Approximate values from a learned model for materials that may not exist (not calculations)

crystal & symmetry & theory & predicted band gap [eV] \\
\hline
Ac2ScGaMo2O12 & P312 & ML-r²SCAN & 2.77 \\
orthorhombic BaTiS$_{3}$ & Pnma & ML-r2SCAN+rVV10 & 0.43 \\
tetragonal CaTiMo$_{2}$O$_{8}$ & I-4 & ML-r2SCAN+U & 1.22 \\
orthorhombic Tl$_{2}$VBrCl$_{5}$ & Imm2 & ML-r2SCAN+U & 0.86 \\